Rough figures, taken from calculations and perturbed at random

We ran approximate DFT-HSE06 on the Cu(i)-Sc(Hf) associate in m-HfO2 and found that its transition level ε(2+/+) measured from the VBM is 1.01 eV.